Properties predicted by machine learning (not simulated directly)

Task: estimate the ML-r²SCAN result for LaAuGaAl₂ in I4̄m2.
Answer: average sound speed v_avg 2.79 km s⁻¹

Q: What does ML-r²SCAN give for ZrTi₂Zn₃ in P3̄m1?
A: The crystal binding energy relative to isolated atoms is 3.48 eV atom⁻¹.